# Neural-network predictions

monoclinic Ba2NbN3 (space group C2/c) was studied in ML-DFT (r2SCAN), where its electron effective mass equals 1.04 electron masses. Within ML-r2SCAN+rVV10, monoclinic Rb2TeSe4 (space group C2/m) is found to have an electron effective mass of 0.51 electron masses. Within ML-r2SCAN+rVV10, monoclinic C8H16N2O4 (space group P21/c) is found to have an electron effective mass of 5.8 electron masses. C8H8N4O2 (space group P-1) was studied in ML-r2SCAN+rVV10, where its electron effective mass equals 4.5 electron masses. triclinic C7H5LuO7S (space group P-1) was studied in ML-r2SCAN+rVV10, where its electron effective mass equals 5.7 electron masses. Within ML-r2SCAN+U, Ba12Fe8Mo3WO36 (space group P-3m1) is found to have an electron effective mass of 3.0 electron masses. Within ML-DFT (r2SCAN), cubic Ag5BiSe4 (space group P213) is found to have an electron effective mass of 0.36 electron masses. Sr3Li2Cd2As3P (space group Cmc21) was studied in ML-DFT (r2SCAN), where its electron effective mass equals 0.200 electron masses. CrSn(BO4)2 (space group Pccn) was studied in ML-r2SCAN+U, where its electron effective mass equals 7.0 electron masses. tetragonal Al15Ga5Ag4Se16S16 (space group P-42m) was studied in ML-DFT (r2SCAN), where its electron effective mass equals 0.35 electron masses. Within ML-r2SCAN+rVV10, C15H22AlNO (space group P-1) is found to have an electron effective mass of 6.9 electron masses. triclinic Ti5H9NO6P2Se (space group P-1) was studied in ML-r2SCAN+rVV10, where its electron effective mass equals 5.7 electron masses.